Al6 Cu5 Pt1 (Immm) by ML-GGA-PBEsol -> estimated band gap 0.00 eV
Au1 Ti1 Zr1 (I4mm) by ML-r²SCAN -> estimated band gap 0.00 eV
Ba3 Dy1 Ir1 O9 Ru1 (P63mc) by ML-r²SCAN (remark: 4f levels left out) -> estimated band gap 0.18 eV
La1 Pt3 S4 (Pm-3n) by ML-r²SCAN -> estimated band gap 0.00 eV